Rough figures, taken from calculations and perturbed at random

When one Ca atom in place of a host Hf atom and one Ti atom in place of a host Hf atom side by side in monoclinic HfO2 is calculated with approximate HSE06, the binding energy (positive if they attract) (Fermi level at mid-gap) is 0.16 eV. When the As_Si-C_i pair in silicon is calculated with approximate HSE06, the location of ε(+1/0) above the valence band edge is 1.24 eV. We ran approximate HSE06 on the first-neighbour pair formed by Cl at a site normally held by S and the H_i defect in molybdenite (MoS2) (space group P63/mmc) and found that its 0/-1 level, VBM-referenced is 1.58 eV. We ran approximate HSE06 on a Mg atom occupying a Ti site paired with substitutional Mg on the Ti sublattice in anatase TiO2 (remark: the host may rearrange around Mg_Ti–Mg_Ti(-1)) and found that its reaction energy gain for Mg_Ti(-1) + Mg_Ti(0) → Mg_Ti–Mg_Ti(-1) is 1.22 eV. When the Zn_Al-V_Al pair in alpha-Al2O3 (space group R-3c) is calculated with approximate HSE06 (remark: Zn_Al–v_Al(-4) may not be converged; Zn_Al–v_Al can rearrange into a lower defect), the ε(-3/-4) − E_V is 2.85 eV. When Nb in place of one Zr atom paired with a Sr atom occupying a Zr site in monoclinic ZrO2 (space group P21/c) is calculated with approximate HSE06, the binding energy (positive if they attract) (Nb_Zr(-1) + Sr_Zr(-2) → Nb_Zr–Sr_Zr(-3)) is -0.4 eV. When Cu replacing a Zn atom next to a Zn interstitial in B4 ZnO is calculated with approximate HSE06, the binding energy (positive if they attract) (Cu_Zn(0) + Zn_i(+2) + e⁻ → Cu_Zn–Zn_i(+1)) is 2.77 eV. We ran approximate HSE06 on a nearest-neighbor pair of nitrogen at an oxygen site and substitutional fluorine on the oxygen sublattice in rock-salt MgO and found that its transition level above valence band (+1/0) is 1.02 eV. We ran approximate HSE06 on N on O's site next to a vacancy of O in orthorhombic Si2N2O and found that its binding energy (Fermi level at the valence band's top) is -0.05 eV. We ran approximate HSE06 on Mg substituting for Ga with Sn on the Ga sublattice as its nearest neighbour in zinc-blende GaAs and found that its pair binding energy at total charge 0 is 0.75 eV. We ran approximate HSE06 on S in interstitial configuration carrying total charge +2 in rhombohedral LaAlO3 and found that its migration energy (along [1 2 -1]) is 2.01 eV. When interstitial H as a nearest neighbour of H at an interstitial site in 4H-SiC is calculated with approximate HSE06, the transition level above valence band (+2/0) is -0.09 eV. We ran approximate HSE06 on the Sc_Ga-V_N pair in wurtzite GaN and found that its binding energy (positive if they attract) (Sc_Ga(0) + v_N(-1) → Sc_Ga–v_N(-1)) is 0.91 eV. When migration of interstitial hafnium in GeO2 (space group P42/mnm) (rutile, charge +4) is calculated with approximate r2SCAN (remark: In r2SCAN a form with the displaced host atom further from the guest, or the host further rearranged, lies up to 0.7 eV below the lowest compact form), the migration energy (along [0 0 1]) is 2.17 eV. We ran approximate HSE06 on a complex of a single Ga vacancy and the Zr_Ga substitutional defect at nearest-neighbour separation in beta-Ga2O3 (space group C2/m) (remark: Zr_Ga–v_Ga(+2) can rearrange into a lower defect; the host may rearrange around Zr_Ga–v_Ga(+2); the host may rearrange around Zr_Ga–v_Ga(+1); Zr_Ga–v_Ga can rearrange into a lower defect) and found that its transition level above valence band (+2/+1) is 0.69 eV. We ran approximate HSE06 on platinum migration by the interstitial mechanism in InGaZnO4 (space group P2/m) (ordered crystalline, charge +2) and found that its migration barrier (along [0 1 0]) is 2.89 eV. We ran approximate HSE06 on N on O's site next to Si on Hf's site in hafnon, HfSiO4 and found that its stabilization energy of the pair in N_O(+1) + Si_Hf(0) → N_O–Si_Hf(+1) is 2.28 eV. We ran approximate r2SCAN on interstitial H in TiSi2 (C54) and found that its migration barrier (along [1 1 0]) is 0.2 eV. We ran approximate HSE06 on Al on Si's site next to interstitial O in beta-Si3N4 and found that its binding energy of the -1 complex is 0.56 eV. We ran approximate HSE06 on the Y_La-O_i complex in hexagonal La2O3 (space group P-3m1) (remark: the host may rearrange around O_i(+2)) and found that its energy gain upon Y_La(0) + O_i(+2) → Y_La–O_i(+2) is 0.95 eV. When Mn(i) carrying total charge +2 in CdTe (zinc-blende, unpaired electrons: 5) is calculated with approximate HSE06 (remark: The lowest form's or the saddle's largest moves, in the smaller cell and then in HSE06, add up to over 0.8 Å, so HSE06's value is less sure), the diffusion barrier (in all three dimensions) is 0.29 eV. When one Hf atom in place of a host Al atom next to the Zn_Al substitutional defect in wurtzite AlN (space group P63mc) is calculated with approximate HSE06, the binding energy (positive if they attract) (Fermi level at the conduction band's bottom) is 0.36 eV. When the Be_B substitutional defect immediately neighbouring a vacant N site in BN (space group F-43m) is calculated with approximate HSE06, the +2/+1 charge-state transition energy above the VBM is 1.08 eV. When an As atom occupying a B site paired with Si on the B site in zinc-blende BAs is calculated with approximate HSE06, the +2/+1 thermodynamic level (from VBM) is 0.37 eV. We ran approximate HSE06 on the nearest-neighbour pair of a single Ti atom replacing Hf and F at a site normally held by O in HfZrO4 (space group Pc) (an ordered alloy) and found that its fixed-charge binding energy for F_O(+1) + Ti_Hf(-1) → F_O–Ti_Hf(0) is 0.96 eV. We ran approximate HSE06 on Fe on interstitial sites with charge +1 in zinc-blende AlAs (unpaired electrons: 3) and found that its migration barrier (in all three dimensions) is 1.11 eV. When Zr on In's site next to a vacancy of O in bixbyite In2O3 is calculated with approximate HSE06, the binding energy (positive if they attract) (Zr_In(+1) + v_O(+1) + e⁻ → Zr_In–v_O(+1)) is -0.23 eV. We ran approximate HSE06 on a nearest-neighbor pair of a Zn vacancy and substitutional Al on the Zn sublattice in zinc-blende ZnS (space group F-43m) and found that its reaction energy gain for Al_Zn(+1) + v_Zn(-2) → Al_Zn–v_Zn(-1) is 0.92 eV. When a N atom occupying a C site next to a V_C vacancy in C (space group Fd-3m) is calculated with approximate HSE06, the binding energy with pair and constituents neutral is 4.7 eV. When diffusing W interstitials, q = +6 in rhombohedral LiTaO3 is calculated with approximate r2SCAN (remark: In r2SCAN a form with the displaced host atom further from the guest, or the host further rearranged, lies up to 0.2 eV below the lowest compact form; In r2SCAN the search met a form with two or more host atoms on other elements' sites, 3.4 eV under the path's top; The lowest form's or the saddle's largest moves, in the smaller cell and then in HSE06, add up to over 0.8 Å, so HSE06's value is less sure), the diffusion barrier (in all three dimensions) is 4.84 eV. When the F_O-S_O pair in alpha-quartz SiO2 is calculated with approximate HSE06 (remark: F_O–S_O(+1) has rearranged away from the named sites), the energy gain upon F_O(+1) + S_O(0) → F_O–S_O(+1) is -0.03 eV. When N on P's site next to a vacancy of P in zinc-blende InP (space group F-43m) is calculated with approximate HSE06, the transition level above valence band (+1/-1) is 0.53 eV.